ML estimates for possibly hypothetical materials:

ML-r²SCAN gives GeIr2O5 (#1) an E_f of -1.04 eV/atom.

ML-r²SCAN+rVV10 gives Ga3ScTe6 (#166) an average linear thermal expansion coefficient at 300 K of 11.6 ppm/K.

ML-r²SCAN with hybrid band edges gives an a-Hf0.7Si0.3O2/GaSb gate stack (remark: a learned potential made the glass; this method failed a lab check) an electron tunneling barrier of 2.70 eV.

ML-r²SCAN+rVV10 gives the Na(110)/MgTiO3(10−14) interface (remark: this method failed a lab check) a W_sep of 0.70 J/m2.

ML-r²SCAN gives C20H28N4NiO14 (#2) an εs of 4.48.

ML-r²SCAN+rVV10 with HSE06 band edges predicts that the Os(0001)/BaWO4(101) interface has an n-type Schottky barrier height of 2.52 eV.

ML-r²SCAN+rVV10 with HSE06 band edges gives monolayer HfS2 on Y(10-10) (remark: this method failed a lab check) an n-type Schottky barrier height of 0.38 eV.

ML-r²SCAN predicts that a neutral iron-site vacancy in FePt2Zn (#139) (Fe-rich) has an energy of formation of 0.98 eV.